# Properties predicted by machine learning (not simulated directly)

When Na migration by the interstitial mechanism in Rb3Na21P8S16O16 (space group Pbca) (charge: 3, path: the easiest) is calculated with ML-r2SCAN on a learned potential's paths, the activation barrier for hopping is 0.47 eV.
When Al vacancy (Va_Al) diffusion in Al4Sn3C6 (space group R-3m, No. 166) (path: the easiest) is calculated with ML-r2SCAN on a learned potential's paths, the activation barrier for hopping is 1.53 eV.
When Bi vacancy (Va_Bi) diffusion in Bi2Se3 (space group R-3m, No. 166) (ion charge: 3, path: the easiest) is calculated with ML-HSE06 on a learned potential's paths, the activation barrier for hopping is 1.25 eV.
We ran ML-HSE06 on a learned potential's paths on Lu vacancy (Va_Lu) diffusion in VLuO4 (space group P-3, No. 147) (ion charge: 3, path: the easiest) and found that its activation barrier for hopping is 2.32 eV.
We ran ML-r2SCAN on a learned potential's paths on S_i diffusion in ordered MgSe0.75S0.25 (space group P-43m, No. 215) (path: the easiest) and found that its activation barrier for hopping is 0.64 eV.
We ran ML-r2SCAN on a learned potential's paths on Cd_i diffusion in CdSiTe2 (space group I-42d, No. 122) (ion charge: 2, path: the easiest) and found that its activation barrier for hopping is 0.29 eV.
We ran ML-r2SCAN on a learned potential's paths on Cd_i diffusion in Ni7CdO8 (space group P3m1, No. 156) (ion charge: 2, path: the easiest) and found that its activation barrier for hopping is 0.33 eV.
We ran ML-HSE06 on a learned potential's paths on Te vacancy (Va_Te) diffusion in ScTe2AsS (space group P21, No. 4) (path: the easiest) and found that its activation barrier for hopping is 1.02 eV.